These calculated values have been blurred a little, so none is exact

{"formula": "bixbyite In2O3", "sg": "Ia-3", "case": "substitutional Hf on the In sublattice next to Mo in place of one In atom", "xc": "approximate HSE06", "pair binding energy (Hf_In(+1) + Mo_In(+2) → Hf_In–Mo_In(+3)) [eV]": -0.21}